Rough figures, taken from calculations and perturbed at random.

When the boron impurity occupying silicon site 1 in plane 4, surrounded by 4 Si, at an amorphous Ti$_{0.50}$Si$_{0.50}$ contact on silicon (wide sample 1) is treated with approximate r2SCAN (VASP, unrelaxed, cells: 2), the change in electron Schottky barrier height is about 0.2 eV.
The approximate DFT-r2SCAN value of the diffusion activation energy Q for migration of the Re$_{\mathrm{Ni}}$–Vac$_{\mathrm{Ni}}$ pair in Ni is 3.81 eV.
The approximate DFT-r2SCAN value of the relative energy of the most stable configuration found at 5.55 Å separation (q = +2, closest pair set to zero) for P$_{\mathrm{Ge}}$–P$_{\mathrm{Ge}}$ in zinc-blende Si$_{0.5}$Ge$_{0.5}$ (ordered arrangement of the alloy atoms) (remark: P_Ge–P_Ge can rearrange into a lower defect) is about -0.25 eV.
Going by approximate DFT-r2SCAN, the minimum segregation energy for the Au host with Pb solute at T = 650 K should be -0.91 eV.
For Br_i at the Ge/Si(111) heterointerface (1.95·10¹⁴ at./cm²) (remark: another sort of site lies lower), approximate DFT-r2SCAN gives the segregation energy relative to bulk germanium as about 0.0 eV.
The value we adopt for the approximate PBE0 ε(4+/3+) − E$_v$ of a vacancy of O next to a vacancy of O in cubic Y2O3 (Ia-3) is 3.3 eV.
With exchange and correlation described by approximate DFT-HSE06, the three-dimensional migration energy for migration of the Cl$_{\mathrm{O}}$–Vac$_{\mathrm{O}}$ pair in rutile TiO$_2$ (triply positive) is 1.3 eV.
System: the (11$\bar{2}$1) ruthenium grain boundary containing an interstitial sulfur impurity in cavity 1; functional: approximate DFT-r2SCAN; per-defect segregation energy: -0.87 eV.
At the approximate DFT-HSE06 level, the E$_b$ for neutral pair from neutral constituents (positive = bound) for Sb on Si's site next to Sb on Si's site in zinc-blende SiGe (F-43m, an ordered alloy) is about -0.3 eV.
The approximate DFT-HSE06 prediction for the E$_b$ for (F$_{\mathrm{N}}$-Si$_{\mathrm{Ga}}$)$^{3+}$ from F$_{\mathrm{N}}^{2+}$ + Si$_{\mathrm{Ga}}^{+}$ (positive = bound) of F$_{\mathrm{N}}$–Si$_{\mathrm{Ga}}$ in GaN is about -1.52 eV.
Q: What is the approximate r2SCAN (VASP, relaxed) change in electron Schottky barrier height for Sb for Si in plane 3 (site 4, with 4 Si as neighbours) at a contact of amorphous Ti0.50Si0.50 on Si, sample 14? A: 0.0 eV.
Checked the approximate DFT-r2SCAN relative energy of the most stable configuration found at 4.64 Å separation (q = 0, closest pair set to zero) for F$_{\mathrm{O}}$–N$_{\mathrm{O}}$ in bixbyite In$_2$O$_3$ (Ia$\bar{3}$) and got about 0.26 eV.
Based on approximate DFT-r2SCAN, the ε(2+/+) − E$_v$ for As$_{\mathrm{Si}}$–As$_{\mathrm{Si}}$ in zinc-blende Si$_{0.5}$Ge$_{0.5}$ (F$\bar{4}$3m, ordered arrangement of the alloy atoms) (remark: As_Si–As_Si(+2) can rearrange into a lower defect; As_Si–As_Si can rearrange into a lower defect) is estimated at about 1.1 eV.
If you need the E$_{seg}$ (relative to bulk In$_{0.25}$Ga$_{0.75}$N) for O_N at the In$_{0.25}$Ga$_{0.75}$N/GaN(0001) interface (2.85·10¹⁴ at./cm²), approximate DFT-HSE06 gives 0.1 eV.
Turning to the In$_{0.0625}$Al$_{0.9375}$As/In$_{0.5625}$Al$_{0.4375}$As$_{0.375}$P$_{0.625}$ interface on a (110) GaAs substrate, the approximate HSE06 + SOC conduction-band offset (In$_{0.5625}$Al$_{0.4375}$As$_{0.375}$P$_{0.625}$ minus In$_{0.0625}$Al$_{0.9375}$As) amounts to about -0.32 eV.
The approximate DFT-r2SCAN value of the energy for Si-site substitution in the Si$_{0.75}$Ge$_{0.25}$ interior with respect to the main interfacial site for Ga replacing Ge or Si at the interface between Si$_{0.75}$Ge$_{0.25}$ and the Si(110) substrate (1.19·10¹⁴ at./cm²) (remark: the alloy is an ordered stand-in) is -0.04 eV.
Note on the Cu host with O solute at T = 600 K: minimum segregation energy with approximate DFT-r2SCAN is about -1.4 eV.
